Surrogate-model predictions

## MgAl2O4(110) [Fd-3m] grown on SiS2(010) [Ibam]
ML-r²SCAN+rVV10 results
work of separation: 0.3 J/m²

## Bi2Ir2O7(100) [Fd-3m] grown on YB4(001) [P4/mbm]
ML-r²SCAN+rVV10 results
work of separation: 3.8 J/m²